Estimates, from a fitted model

This thesis concerns Sr2Co0.65Cr0.35Te0.89O6, which has an ML-estimated highest zone-center phonon frequency of 720 cm⁻¹. This thesis concerns Na4ZnAs2, which has an ML-estimated highest zone-center phonon frequency of 300 cm⁻¹. This thesis concerns Co1.89Ni1.11V2O8, which has an ML-estimated highest zone-center phonon frequency of 900 cm⁻¹. This thesis concerns SiAuN, which has an ML-estimated highest zone-center phonon frequency of 1100 cm⁻¹. This thesis concerns LuFeS3 (P63cm), which has an ML-estimated highest zone-center phonon frequency of 430 cm⁻¹.